Estimates for ideal, clean interfaces

1. Nb(111) (Im-3m) on an InNbO4(010) (P2/c) substrate: ML-estimated r2SCAN+rVV10 (remark: this method failed a lab check: work of separation) work of separation 2.7 J/m²
2. ScPd3(100) (Pm-3m) on a TiO2(112) (I41/amd) substrate: ML-estimated r2SCAN+rVV10 (remark: this method failed a lab check: work of separation) work of separation 1.87 J/m²
3. PtIn2(111) (Fm-3m) on a Na3As(0001) (P63/mmc) substrate: ML-estimated r2SCAN+rVV10 (remark: this method failed a lab check: work of separation) work of separation 0.83 J/m²
4. Ir(111) (Fm-3m) on a La(0001) (P63/mmc) substrate: ML-estimated r2SCAN+rVV10 work of separation 4.39 J/m²
5. Pm-3m Pd3Sn(110) on P63/m Si3N4(10-10): ML-estimated r2SCAN+rVV10 (remark: this method failed a lab check: work of separation) work of separation 2.61 J/m²
6. P213 PtAl(111) on P63/mmc BN(0001): ML-estimated r2SCAN+rVV10 (remark: this method failed a lab check: work of separation) work of separation 0.58 J/m²
7. Fe2B(211) (I4/mcm) on an YSi2(103) (I41/amd) substrate: ML-estimated r2SCAN+rVV10 work of separation 2.9 J/m²
8. Al(111)/molybdenum disilicide-type WSi2(110) stack: ML-estimated r2SCAN+rVV10 (remark: this method has passed no lab check, and failed one on pairs that react) work of separation 2.84 J/m²